Values estimated by a neural network for materials that may not exist (not first-principles results).

[ML-r²SCAN+U] NiBaSi2O6 [C2/c]: distance to the next conduction band of its spin = 0.01 eV
[ML-r²SCAN+U+rVV10] CrScS2Cl2 [F-43m]: distance to the next valence band of its spin = 0.007 eV
[ML-r²SCAN+U shifted to the HSE06 gap] InZn8V8Al7O32 [Pmn2_1]: birefringence at 589 nm = 0.130
[ML-r²SCAN with HSE06 band edges] InAlP2 [I-42d], N on P's site, in the growth that favours it most (remark: further charges may be stable): formation energy with Fermi level at valence band top (charge 0) = 1.82 eV
[ML-r²SCAN+U and HSE06] Au2FeNpO8 [P-6]: largest shear d = 7.2 pC/N
[ML-DFT-r2SCAN] AuFeTi2 [P4/mmm]: least unscreened plasma energy over polarisations = 3.24 eV
[ML-DFT-r2SCAN] Sn2Mg6Ge [Immm]: Debye temperature of the mean phonon frequency = 337 K
[ML-DFT-r2SCAN] AuPt2Pd4Mg [C2/m]: states at the Fermi level = 1.03 per eV per atom
[ML-DFT-r2SCAN] Ag4LaCa2 [Immm]: elastic constant (C11) = 66 GPa
[ML-DFT-r2SCAN] Ca14TiSb [I4/mmm]: resistivity times mean free path = 46.9 ×10⁻¹⁶ Ω m²
[ML-r²SCAN+rVV10] PrTl2Cl5 [Pnma]: highest longitudinal phonon frequency at gamma = 245 cm-1
[ML-DFT-r2SCAN] CdZr2Sr2Sb4O17 [P3], at 300 K: tunnelling percent of conductivity = 12.7
[ML-DFT-r2SCAN] AlNi2GeS4 [I-42m]: reflectance (550 nm) = 25.3 %
[ML-DFT-r2SCAN] Bi3MnBa4O12 [Im-3m]: reflectance (650 nm) = 17.8 %
[ML-DFT-r2SCAN] ScV2Mg9 [P2]: transverse sound speed = 3.55 km/s
[ML-r²SCAN+rVV10] Cd2TeSe [P3m1]: highest longitudinal phonon frequency at gamma = 192 cm-1
[ML-DFT-r2SCAN] Mg4Ge [Imma]: least unscreened plasma energy over polarisations = 4.67 eV
[ML-r²SCAN+rVV10] Ti4Cu2YLa [P4mm]: formation energy with spin-orbit coupling = -0.02 eV/atom
[ML-r²SCAN+U] FeSiSbO6(110) slab [P4_2nm]: filled surface states above valence top = 0.60 eV
[ML-DFT-r2SCAN] SnRu6Ti5 [Immm]: daylight through a 10 nm film = 10.4 %
[ML-r²SCAN+rVV10 shifted to the HSE06 gap] TlRbI4 [P42_12]: Abbe number = 5.34
[ML-DFT-r2SCAN] La4N2O3 [C2/c]: r2SCAN gap without the coupling = 1.78 eV
[ML-DFT-HSE06] Ga3O7Sb [R3m]: reflectance below the gap = 0.089
[ML-DFT-r2SCAN] Si2RuPt3Ga4 [P-4m2]: interband ε2 (3 eV) = 14.2
[ML-DFT-r2SCAN] Zn4Ir5Mo [P4/mmm]: interband ε2 (2 eV) = 19.7
[ML-DFT-r2SCAN] Pt2Ir6ScSr3 [C2]: cohesive energy with spin-orbit coupling = 5.45 eV/atom
[ML-r²SCAN+rVV10] interface between Pt (111) and Ti-ended Mn5Si3-structured Ti5Si3 (10−11) (remark: this method failed a lab check): contact angle = 0 degrees
[ML-r²SCAN+rVV10] Y3Bi2Sb [P-3m1]: elastic constant (C11) = 112 GPa
[ML-DFT-r2SCAN] Co2Sc2Ge [C2/c]: reflectance (450 nm) = 51.1 %
[ML-DFT-r2SCAN] Co3Y2Ge5 [Ibam]: log moment slope with log volume = 2.97
[ML-r²SCAN+U and HSE06] CoAs2SnO6 [Pmn2_1]: strongest infrared line = 623 cm-1
[ML-r²SCAN with HSE06 band edges] strontium selenite [P2_1/m], fluorine at the oxygen position, in the growth that favours it most (remark: further charges may be stable): formation energy with Fermi level at valence band top (charge 0) = 1.76 eV